Read every value below as a machine-learned estimate of what the stated method would give, not as a calculation or measurement. Some random noise has been added.

For the dopant segregation energy (positive if the dopant prefers the semiconductor interior to every interface site) for an extra Zr atom between lattice sites at the interface of SiGe(110) with an overlayer of Co (remark: an idealized interface), the ML-predicted r2SCAN meta-GGA value is about -2.5 eV.
For the film-substrate work of separation (including relaxation, with the impurity remaining on the surface where it is more stable) for Ti-terminated Ti5Si3(0001) (Mn5Si3 structure) covered first with 4.2e14 atoms/cm² of N and then with Co(0001) (remark: not checked against measurements), the ML-predicted r2SCAN meta-GGA value is about 3.2 J m-2.
[ML-predicted HSE06 hybrid DFT] The Eb (neutral pair from neutral constituents, positive if bound) for Bi on Ge's site next to interstitial Pt in rutile GeO2 (P42/mnm) is 0.7 eV.
System: the CuAu(101)/Ta2C(01-11) (anti-CdI2 structure) boundary decorated with a sheet density of 1.9e14 C atoms per cm² (remark: not checked against measurements); functional: ML-predicted r2SCAN meta-GGA; separation energy per unit area (after relaxation, impurity kept on the side that minimizes the energy): 2.1 J m-2.
The ML-predicted r²SCAN+rVV10 prediction for the impurity-modified work of separation of the CuAu(101)/SiC(10-10) (4H structure) boundary decorated with an amount of H equivalent to 2/3 ML (remark: this method failed its lab check) is 0.3 J m-2.
